formula & symmetry & case & theory & remark & result \\
\hline
NaSbO$_{3}$/LaScO$_{3}$ heterojunction (substrate: PbTiO$_{3}$(001)) & - & - & an ML model of a dielectric-dependent hybrid with spin–orbit coupling & this method failed a lab check & hole barrier from the first layer into the second -0.79 eV \\
BiInSe$_{2}$(11-20) surface & R3m & - & ML-r2SCAN & - & ionization potential 4.65 eV \\
amorphous Sr87Si13 oxide & - & - & ML-r²SCAN+rVV10 & a learned potential made the glass & density 4.33 g/cm³ \\
ordered Sn$_{0.5}$Ge$_{0.125}$Si$_{0.375}$ & P-43m & neutral silicon vacancy, Si-rich & ML-r2SCAN & - & formation energy 2.29 eV \\
V(110) deposited on Na$_{2}$O(111) & - & - & ML-r²SCAN+rVV10 with HSE06 band edges & - & electron barrier 2.32 eV \\
K$_{3}$Bi(10-11) [P6$_{3}$/mmc] on an AlTaO$_{4}$(001) [Pbcn] substrate & - & - & ML-r²SCAN+rVV10 & this method failed a lab check & work of separation 0.70 J/m² \\
ScHf$_{3}$N$_{5}$ & P-1 & - & ML-HSE06 with spin-orbit coupling where it matters, averaged at 300 K, over all directions & - & mean hole mass in HSE06 0.72 mₑ \\
HgGa$_{2}$Se$_{3}$ & C2/m & phosphorus substitutional on selenium & ML-r²SCAN with HSE06 band edges & further charges may be stable & transition level above valence band (0/-1) 0.36 eV \\
Ag$_{3}$Cr gate on ZrO$_{2}$ & - & - & ML-r2SCAN & a learned potential made the glass; this method failed a lab check & effective work function 4.02 eV \\
Ir$_{2}$P on CdZnTe$_{2}$(001) & - & - & ML-r²SCAN with HSE06 band edges & this method failed a lab check & electron barrier 0.80 eV \\
Nb$_{6}$AlSn & Pm-3 & - & ML-r2SCAN & - & predicted band gap 0.00 eV \\
Be$_{2}$ZnP$_{5}$HO$_{16}$ & P-1 & - & ML-HSE06 & - & predicted band gap 7.60 eV \\
C(110) [Fd-3m] on a BaTiO$_{3}$(11-20) [R3m] substrate, coincidence cell 2 & - & - & ML-r²SCAN+rVV10 & this method failed a lab check & work of separation 1.62 J/m² \\
V$_{3}$Sb(100) [Pm-3n] on a BeS(110) [F-43m] substrate & - & - & ML-r²SCAN+rVV10 & this method failed a lab check & work of separation 1.60 J/m² \\
crystalline LuTaC$_{2}$ gate on HfO$_{2}$ & - & - & ML-r2SCAN & a learned potential made the glass & unrelaxed work of separation 2.13 J/m² \\
Sm2Dy5Al10Cl3O24 & P-1 & at 300 K & ML-r2SCAN & - & isotopically pure lattice thermal conductivity 4.5 W/(m K) \\
Ba2LaAg5S6 & C2/m & Eu on La's site & ML-r²SCAN with HSE06 band edges & further charges may be stable & transition level above valence band (0/-1) 0.93 eV \\
CuMgAl$_{2}$Si$_{3}$BN$_{8}$ & Pc & - & ML-HSE06 & - & formation energy -1.11 eV/atom \\
Li$_{2}$Ni$_{2}$C(0001) surface & P-6 & - & ML-r²SCAN+rVV10 & - & surface energy 0.95 J/m2 \\
Ga$_{6}$Al$_{7}$Sb$_{13}$ & R3 & hydrogen at an interstitial site & an ML model of the study of a defect (r²SCAN+rVV10, against HSE06's band edges) & further charges may be stable & defect's formation energy in mid-gap, under the growth that favours it 1.58 eV \\
Pd & - & Ga at infinite dilution & ML-r2SCAN & - & heat of solution from its element -2.02 eV \\
PbHfO3/NaSbO3 on SrSnO3(001) & - & - & an ML model of a dielectric-dependent hybrid with spin–orbit coupling & this method failed a lab check & hole barrier from the first layer into the second 1.35 eV \\
Cs$_{3}$KCdCl$_{6}$ & R-3c & - & ML-r²SCAN+rVV10 & - & hole mass 10.5 m_e \\
TiAl(101) on C-ended WC(0001) (tungsten carbide structure) & - & - & ML-r²SCAN+rVV10 & this method failed a lab check & work of separation 6.34 J/m² \\
Mn$_{2}$CuAl & P4mm & - & ML-r2SCAN & - & plasma frequency 3.69 eV \\
SrAlN & C2/m & - & ML-HSE06 & - & predicted band gap 0.00 eV \\
ordered Li$_{2}$Ge$_{0.5}$Sn$_{0.5}$O$_{3}$ & C2 & - & ML-HSE06 & - & predicted band gap 5.61 eV \\
amorphous 89Nb$_{2}$O$_{5}$–11B$_{2}$O$_{3}$ (mol%) & - & - & ML-r²SCAN+rVV10 & a learned potential made the glass & Young's modulus 62 GPa \\
LiMgNiBC$_{2}$ & Pmma & - & ML-TASK & - & predicted band gap 0.00 eV \\
InTe bilayer & - & - & ML-r²SCAN+rVV10 & this method failed a lab check & work of separation 0.229 J/m² \\
Cs$_{2}$TeOF$_{4}$ & Cmcm & - & ML-G0W0 with spin-orbit coupling & - & predicted band gap 8.28 eV \\
MnInFe$_{3}$F$_{11}$ & P4$_{2}$/mnm & - & ML-r²SCAN+U & - & electron effective mass 0.59 m_e \\